Neural-network predictions for known or invented materials:

We ran ML-r2SCAN+rVV10 on monolayer SnSe in contact with HfSiS and found that its work of separation without relaxation is 0.4 J m-2.

When Na6Ba2MgTe6 in R-3 is calculated with ML-DFT (PBEsol), the formation energy is -1.1 eV atom⁻¹.

When Zr2H12C19N6O9 in P-1, #2 is calculated with ML-hybrid DFT (HSE06), the predicted band gap Eg is 3.4 eV.

When GaTlCs6Sb4 in Cm, #8 is calculated with ML-DFT (r2SCAN), the high-frequency dielectric constant ε∞ (r2SCAN) is 6.5.

We ran ML-DFT (r2SCAN) on C9H15NO4 in I-43m, #217 and found that its incompressibility is 12 GPa.

When UPbK2S4 in P2/m, #10 is calculated with ML-r2SCAN and r2SCAN+rVV10, the static dielectric constant ε0 is 17.

We ran ML-r2SCAN+rVV10 on the Rh(111)/B-terminated MoB2(0001) interface (remark: this method failed a lab check) and found that its work of separation W_sep is 4.5 J m-2.

We ran ML-r2SCAN+rVV10 with HSE06 band edges on LaRu2(111) [Fd-3m] on top of ScNbO4(010) [P2/c] (remark: this method failed a lab check) and found that its barrier height ΦBn is 0.8 eV.

When a dilute Ti solute in face-centered tetragonal indium metal is calculated with ML-DFT (r2SCAN), the solution energy relative to the elemental solute is 0.3 eV.

We ran ML-r2SCAN+rVV10 with HSE06 band edges on Co on Cd's site in CdAu2SnS4 in P2/c (remark: further charges may be stable) and found that its acceptor ionization energy (0/-1) is 1.4 eV.

When LaRh(010) [Cmcm]/HfO2(010) [Pbca] is calculated with ML-r2SCAN+rVV10 (remark: this method failed a lab check), the work of separation W_sep is 1.8 J m-2.

When RhAlLa2O6 in Pmc21, #26 is calculated with ML-DFT (r2SCAN), the incompressibility is 187 GPa.